Surrogate-model predictions for possibly hypothetical materials (not calculations):

When TmPdSn (P$\bar{6}$2m, hexagonal) is calculated with ML-DFT-r2SCAN, the bare plasma frequency ω$_{pl}$ is 3.29 eV.

When In$_{2}$Sn$_{4}$PdAuSe$_{2}$ (P4/nmm, tetragonal) is calculated with ML-DFT-r2SCAN, the bare plasma frequency ω$_{pl}$ is 4.18 eV.

When Ta$_{3}$Mo (Immm, orthorhombic) is calculated with ML-DFT-r2SCAN, the bare plasma frequency ω$_{pl}$ is 6.76 eV.

When Ca$_{2}$Nb$_{2}$Pd$_{5}$Pt$_{5}$ (I4/mmm, tetragonal) is calculated with ML-DFT-r2SCAN, the bare plasma frequency ω$_{pl}$ is 3.57 eV.

When BMg2Al (Cmcm) is calculated with ML-DFT-r2SCAN, the bare plasma frequency ω$_{pl}$ is 5.34 eV.

When CaPtInSn (C2/m, monoclinic) is calculated with ML-DFT-r2SCAN, the bare plasma frequency ω$_{pl}$ is 4.31 eV.

We ran ML-DFT-r2SCAN on Ba$_{6}$Co$_{2}$Ag$_{15}$Ge$_{11}$ (P$\bar{3}$m1, trigonal) and found that its bare plasma frequency ω$_{pl}$ is 2.72 eV.

When Fe$_{6}$NiPt (Fm$\bar{3}$m, cubic) is calculated with ML-DFT-r2SCAN, the bare plasma frequency ω$_{pl}$ is 5.92 eV.

When BaCdPb (P6$_{3}$mc, hexagonal) is calculated with ML-DFT-r2SCAN, the bare plasma frequency ω$_{pl}$ is 1.02 eV.

When CrCo$_{2}$Ni$_{9}$ (P4/mmm, tetragonal) is calculated with ML-DFT-r2SCAN, the bare plasma frequency ω$_{pl}$ is 4.30 eV.

When Ti$_{4}$ZnFe$_{2}$Co$_{4}$ (P$\bar{6}$m2, hexagonal) is calculated with ML-DFT-r2SCAN, the bare plasma frequency ω$_{pl}$ is 2.59 eV.

We ran ML-DFT-r2SCAN on Mg5Ag2Ga (Pbam) and found that its bare plasma frequency ω$_{pl}$ is 5.74 eV.